Estimates only: a machine-learned model predicted what each named method would give, and no value below is a calculation or measurement. Some random noise has been added.

The table lists the surrogate HSE06 binding energy (positive if they attract) (between neutral defects) for the oxygen-barium pair (O_{i}–Ba_{Ti}) in tetragonal SrTiO3 as 0.5 eV.
For the Eb for neutral pair from neutral constituents (positive if bound) for a nearest-neighbor N_{i}–Cl_{O} pair in B4 ZnO, the surrogate HSE06 value is 1.0 eV.
Q: What is the surrogate HSE06 pair binding energy (energy cost of separating the pair) for neutral defects for interstitial W complexed with substitutional Ru on the W site in tungstenite (tungsten disulfide) (P63/mmc)? A: 1.58 eV.
The short answer is that the surrogate HSE06 complex binding energy (positive means attraction) for neutral defects for bismuth substituting for oxygen neighboring tantalum substituting for scandium in cubic Sc2O3 (Ia-3) is 2.13 eV.
If you need the Eb (neutral defects, positive = bound) for a vanadium dopant on a W site paired with a Te dopant on a S site in 2H-WS2 (P63/mmc, No. 194), surrogate HSE06 gives 0.45 eV.
Based on surrogate HSE06, the binding energy Eb (neutral defects, energy released on pairing) for the Zn_{Hf}–N_{i} center in HfSiO4 (I4_1/amd, no. 141) is estimated at 2.6 eV.
In the surrogate HSE06 description of the barium-magnesium pair (Ba_{N}–Mg_{N}) in sinoite (N2OSi2), the Eb (neutral pair from neutral constituents, positive = bound) is 1.8 eV.
In the case of the Li interstitial adjacent to substitutional Mg on the Sn site (Li_i–Mg_Sn) in rutile SnO2 (P42/mnm), the E_bind (isolated defects minus complex) for neutral defects from surrogate HSE06 is 3.3 eV.
Surrogate HSE06 predicts the binding energy (positive if they attract) (between neutral defects) for Ag in an interstitial position complexed with a Cl-on-O substitution (Ag_i–Cl_O) in α-SnO to be 0.0 eV.
Turning to N in an interstitial position next to a missing In atom (N_i–v_In) in CuAu-I ordered In0.5Ga0.5As (P-4m2, no. 115, an ordered alloy), the surrogate HSE06 binding energy (positive if they attract) (between neutral defects) amounts to 1.36 eV.
Turning to As on O's site next to As on O's site in α-quartz SiO2 (P3221), the surrogate HSE06 association energy (> 0 is attractive) for neutral pair from neutral constituents amounts to 1.28 eV.
Question: For C on O's site next to In on La's site in hexagonal La2O3 (P-3m1), what is the binding energy (positive if they attract) (between neutral defects) in surrogate HSE06? Answer: 0.7 eV.
If you need the E_b (> 0 is attractive) for neutral pair from neutral constituents for the (Hfᵢ–Agᵢ) defect complex in sinoite (Si₂N₂O), surrogate HSE06 gives about 0.73 eV.
Going by surrogate HSE06, the pair binding energy (energy of the isolated neutral defects minus that of the neutral pair) for monolayer WSe2 containing the F-on-Se substitution and Ca on the W sublattice as nearest neighbours should be 2.55 eV.
